Estimates, from a fitted model

For each compound: ML-estimated Debye temperature [K]; ML-estimated heat of formation [eV/atom]; ML-estimated Young modulus [GPa]; ML-estimated modulus of compression [GPa]; ML-estimated thermal conductivity κ [W/(m K)]
ScNi3C (Pm-3m): 340, -0.39, 170, 170, 14.0
HfNbZrN3: 550, -1.71, 410, 270, 21.8
AlBIr: 420, -0.57, 270, 230, 21.1
YCuGe: 350, -0.70, 140, 90, 10.6
Sb0.1As0.9: 260, -0.01, 71, 45, 1.81
Hf3Ni2Ge3: 350, -0.78, 210, 160, 10.1
V4Pd3Te16: 160, -0.32, 39, 38, 7.9
Ba0.95Eu0.05Pd3: 210, -0.49, 90, 90, 21.6
CsMg4As3: 270, -0.80, 51, 31, 2.50
Cr3Cu7: 350, 0.09, 140, 120, 37.6
GaPd3S4 (Pm-3n): 270, -0.53, 80, 110, 5.1
Al1.95In0.05S3: 460, -1.32, 110, 80, 2.47
KRhS2: 330, -0.89, 100, 72, 4.53
Y6SiSe5: 300, -1.90, 100, 76, 13.6
Mn41Mo8: 420, -0.03, 200, 130, 8.9
Na0.88Sb3O0.5N3.5: 270, -0.05, 64, 47, 3.25